Approximate values from a learned model for materials that may not exist.

[ML-r²SCAN+rVV10 with HSE06 band edges] tetragonal CuGaSe2 (101)/trigonal SnS2 (0001): valence offset (film less substrate) = 1.56 eV